Estimates, from a fitted model

Columns: ML-estimated melting point [K]; ML-estimated polycrystalline bulk modulus [gigapascals]; ML-estimated enthalpy of formation [eV/atom]; ML-estimated Young modulus [GPa]; ML-estimated highest Raman-active frequency [cm-1]
Gd$_{26}$Rh$_8$In$_9$ | 1230 59 -0.64 70 170
NiIr | 1958 275 0.02 339 210
TmRu$_2$ | 2123 185 -0.34 138 280
SiMoRu | 2144 250 -0.50 332 420
Cu$_3$BiS$_4$ | 952 71 -0.29 54 320
GdO | 2836 150 -3.1 203 290
AsSe$_2$ | 634 17.0 -0.11 28.0 290
Sm3Cr4ClO11 | 2180 166 -3.0 193 740
CsAlH4 | 519 9.1 -0.31 13.8 1800
Mn$_{1.84}$Al$_{0.192}$In$_{0.128}$Si$_{0.84}$S$_4$ | 1400 55 -1.0 67 560
TlCl$_3$ | 437 12.9 -0.8 16.0 330
SeI$_4$ | 382 9.8 0.03 13.9 220
K3GaSe3 (P213) | 996 19.4 -1.3 22.9 260
P4Si | 1020 43.6 -0.17 79 560
FeRh$_2$S$_4$ | 1480 102 -0.52 108 380
CaTeSn$_2$S$_2$ | 1132 43.4 -1.0 58 260